Provenance: each value below was estimated by a machine-learned model emulating the named method, and none was calculated or measured. Some random noise has been added.

Question: For the 1NN complex of Zr on the B sublattice with an interstitial Mo atom in BN (F-43m), what is the complex binding energy (sum of the two neutral formation energies minus that of the neutral pair) in surrogate HSE06? Answer: about 1.1 eV.
If surrogate HSE06 is used for an extra Zr atom between lattice sites and the Se_O substitutional defect side by side in wurtzite BeO, the resulting neutral-pair binding energy is about 0.76 eV.
The surrogate HSE06 binding energy for the S_i defect next to the V_Sr defect in tetragonal SrTiO3 (remark: all defects neutral) is about 3.6 eV.
For reference, the surrogate HSE06 defect-defect binding energy for a complex of the Br-on-O substitution and an extra Cu atom between lattice sites at nearest-neighbour separation in Ga2O3 (C2/m) (remark: all defects neutral) is -1.11 eV.
This section concerns one Sr atom in place of a host Ti atom next to a single Ti vacancy in rutile TiO2 (remark: all defects neutral), whose pair binding energy in surrogate HSE06 is 1.91 eV.
The surrogate HSE06 functional places the defect binding energy (pair and separate parts all uncharged, positive means bound) for a pair of adjacent defects in anatase TiO2 comprising a single F interstitial and Br occupying one O site at 2.72 eV.
Surrogate HSE06 | a defect pair in bulk hexagonal BN with Se on the N sublattice next to substitutional Br on the N site (remark: all defects neutral) | pairwise binding energy | 2.52 eV
What does surrogate HSE06 give for the neutral-pair binding energy (positive when the pair is more stable than its separate neutral parts) of interstitial Ti and one Na atom in an interstitial position on neighbouring sites in CdTe? 0.8 eV.
Turning to the first-neighbour pair formed by an interstitial Na atom and a single Cl atom replacing O in Si2N2O, the surrogate HSE06 pairing energy (isolated neutral defects minus neutral pair, positive if bound) amounts to -0.1 eV.
Our surrogate HSE06 estimate of the binding energy for interstitial C in the first coordination shell of Sb substituting for O in Cu2O (Pn-3m) (remark: all defects neutral) is about 0.0 eV.
